AlIrPdRh (F-43m, #216) by ML-r2SCAN => unscreened plasma energy of free electrons 5.24 eV
AlHf2IrPtRhSc2 (Imm2, #44) by ML-r2SCAN => lowest plasmon 14.7 eV
CrPd2Pt9 (P4/mmm, #123) by ML-r2SCAN => reflectance (450 nm) 68.0 %
As2Y3 (P-3m1, #164) by ML-r²SCAN+rVV10 => rms Fermi velocity 3.73 ×10⁵ m/s
Ag3FeH2O2S8Zr4 (Pmm2, #25) by ML-r²SCAN shifted to the HSE06 gap => onset of direct absorption at 1 per μm 1.62 eV
Sb3Te (Cmcm, #63) by ML-r²SCAN+rVV10 => estimated band gap with spin-orbit coupling 0.00 eV
AlInIr3Mn4Y3 (P4/mmm, #123) by ML-r2SCAN => hydrostatic bulk modulus 108 GPa
AgBa2O4Sc (R3c, #161) by ML-r²SCAN shifted to the HSE06 gap => refractive index at 589 nm (across c) 2.10